ML estimates.

compound & space group & functional & average linear CTE at 300 K (r2SCAN) [ppm/K] \\
\hline
Ca2RuGa & Amm2 & ML-r²SCAN, quasi-harmonic to first order & 14 \\